# Values estimated by a neural network for materials that may not exist

| Compound | Symmetry | Method | High-frequency dielectric constant |
|---|---|---|---|
| Sr5CaS6 | C2/m | ML-hybrid DFT (HSE06) | 4.27 |